Learned estimates of DFT results for possibly hypothetical materials (not first-principles results):

With ML-DFT (r2SCAN), we obtain for a film of crystalline Nb3Al on a-HfO2, with 7 O/nm² at the interface (remark: a learned potential made the glass) a work of separation W_sep without relaxation of 2.7 J/m2.

Calculations on the TlGeSe3(101) surface (P-1) (from the bulk band edges) with ML-DFT (r2SCAN) yield an ionization energy of 5.4 eV.

With ML-r2SCAN+rVV10, we obtain for the 1L ZrS3/Re(0001) interface an ideal work of separation (unrelaxed) of 3.4 J/m2.

Calculations on the InGe4BRu6(10-10) surface (P-62m) with ML-DFT (r2SCAN) yield a vacuum work function of 4.6 eV.

With ML-r2SCAN+rVV10, we obtain for GdRbS2 (P6_3/mmc) (remark: without LO-TO splitting) a maximum zone-center phonon frequency (no LO-TO splitting) of 283 cm^-1.

Calculations on Ga2PdSe4 (P-4m2) with ML-r2SCAN+rVV10 yield a bulk elastic modulus of 43 GPa.

With ML-DFT (r2SCAN), we obtain for the Sr2Si(100) surface (Pnma) (from the bulk band edges) an ionization energy of 2.2 eV.

Calculations on CaHf3SiPd6Pt6 (P6_3/mmc) with ML-DFT (r2SCAN) yield an estimated bandgap energy of 0.0 eV.

Calculations on AuTlBr6 (P-1) with ML-r2SCAN+rVV10 yield an estimated bandgap energy of 1.2 eV.

With ML-r2SCAN with HSE06 band edges, we obtain for a Ga-on-Sb antisite defect in SbGa (F-43m) (growth conditions giving the lowest defect formation energy) (remark: further charges may be stable) a ΔHf (EF = E_VBM + Eg/2) of 0.6 eV.

With ML-DFT (r2SCAN), we obtain for a neutral vacancy on the O sublattice in Ga2YLaO6 (Fddd) (at the O-rich extreme) an E_f of 4.9 eV.

Calculations on Ca3TeS2 (P-3m1) with ML-r2SCAN+rVV10 yield an E_form of -2.3 eV per atom.

With ML-DFT (r2SCAN), we obtain for URaSi2O8 (Cmcm) (remark: without LO-TO splitting) a maximum zone-center phonon frequency (no LO-TO splitting) of 1123 cm^-1.

Calculations on Al0.8125Ga0.1875Sb/In0.1875Al0.8125As on InAs(001) with ML-HSE06 + spin-orbit coupling (remark: this method failed a lab check) yield a conduction band offset of In0.1875Al0.8125As with respect to Al0.8125Ga0.1875Sb of -0.5 eV.

Calculations on the Hg0.25Cd0.6875Mg0.0625Te/InSb interface (substrate: In0.1875Ga0.8125Sb(001)) with ML-HSE06 + spin-orbit coupling (remark: this method failed a lab check) yield a valence band offset of Hg0.25Cd0.6875Mg0.0625Te with respect to InSb of -0.6 eV.

With ML-r2SCAN+rVV10, we obtain for C10H4O2S2 (P1) an estimated bandgap energy of 2.0 eV.

Calculations on crystalline MoZrN2 on amorphous HfO2 with 2 O/nm² between them with ML-DFT (r2SCAN) (remark: a learned potential made the glass) yield a work of separation W_sep without relaxation of 4.2 J/m2.

With ML-DFT (r2SCAN), we obtain for Ga2MgO2 (I4_1/amd) an estimated bandgap energy of 0.0 eV.

Calculations on Co9SbP2Ir12 (Amm2) with ML-DFT (r2SCAN) yield a shear modulus of 111 GPa.

Calculations on a film of SrMg2Bi2(10-11) on Sc2O3(110) with ML-r2SCAN+rVV10 with HSE06 band edges yield a valence band offset of SrMg2Bi2 with respect to Sc2O3 of 4.3 eV.

Calculations on monolayer PbI2 on Sb(01-12) with ML-r2SCAN+rVV10 with HSE06 band edges (remark: this method failed a lab check) yield an n-type Schottky barrier of 0.0 eV.

With ML-DFT (r2SCAN), we obtain for La2Zr2O7 (P-1) an estimated bandgap energy of 4.3 eV.

Calculations on O vacancy in Ca7Sc2O10 (C2/m) (in the growth that favours it most) with ML-r2SCAN with HSE06 band edges (remark: further charges may be stable) yield a ΔHf (EF = E_VBM + Eg/2) of -0.9 eV.

With an ML model of a learned potential, we obtain for a-Si0.73Y0.13Mg0.08Al0.06O1.82 a mass density (ρ) of 2.7 g/cm³.

With ML-r2SCAN+rVV10, we obtain for Ac2Si2Se7 (P2_1/c) an estimated bandgap energy of 2.4 eV.

With ML-r2SCAN+rVV10, we obtain for LaRu2(111) on Li3Sb(110), coincidence cell 3 (remark: this method failed a lab check) a work of separation of 1.5 J/m2.

With ML-r2SCAN with HSE06 band edges, we obtain for the HfMo2/6H-SiC(0001) contact (remark: this method failed a lab check) an n-type Schottky barrier of 0.8 eV.

With ML-hybrid DFT (HSE06), we obtain for Ta on the Ti site in TiCaO3 (C2/c) (remark: further charges may be stable) a (0/+) level relative to the valence band maximum of 4.4 eV.

With ML-hybrid DFT (HSE06), we obtain for Sr6TeSe5 (C2/m) an electronic contribution to the dielectric constant of 4.8.

Calculations on K(110) on CdP2(010) with ML-r2SCAN+rVV10 (remark: this method failed a lab check) yield a work of separation of 0.8 J/m2.

Calculations on Cd3CrPrO7 (I4mm) with ML-DFT (r2SCAN) yield an E_form of -1.9 eV per atom.

With ML-r2SCAN+rVV10 with HSE06 band edges, we obtain for Bi(0001) on MgO(110) (rock salt structure) an n-type Schottky barrier of 3.7 eV.